Surrogate-model predictions

zircon, ZrSiO4, complex of Hf substituting for Si and Fe substituting for Si at nearest-neighbour separation by estimated HSE06 (remark: shallow levels aren't counted) -> ε(0/-1) referenced to the valence band edge 1.75 eV
β-Ga2O3, Sr-on-Ga substitution directly beside the P-on-O substitution by ML-estimated HSE06 (remark: shallow levels aren't counted) -> (+4/+2) level measured from the valence band maximum 1.82 eV
MgO (Fm-3m), complex of the Ni-on-Mg substitution and a vacancy on the O sublattice at nearest-neighbour separation by surrogate HSE06 (remark: shallow levels aren't counted) -> (+1/0) level measured from the valence band maximum 3.57 eV
zinc-blende GaSb, Ba_Ga-Si_Sb complex by estimated HSE06 (remark: shallow levels aren't counted) -> position of the -1/-2 level above the VBM 0.27 eV
4H-SiC, nearest-neighbour configuration of B on the Si sublattice and Ge substituting for C by ML-estimated HSE06 (remark: shallow levels aren't counted) -> 0/-1 charge-state transition energy above the VBM 1.21 eV
quartz-type GeO2, Ba on Ge's site next to P on Ge's site by surrogate HSE06 (remark: shallow levels aren't counted) -> location of ε(0/-1) above the valence band edge 2.28 eV
polar orthorhombic HfO2, single O vacancy paired with one Li atom in an interstitial position at nearest-neighbour distance by ML-HSE06 (remark: shallow levels aren't counted) -> thermodynamic +1/0 level above the valence band 4.93 eV
InGaZnO4 (P2/m), P occupying one In site paired with La at a site normally held by Ga at nearest-neighbour distance, an ordered alloy by estimated HSE06 (remark: shallow levels aren't counted) -> location of ε(+2/0) above the valence band edge 2.76 eV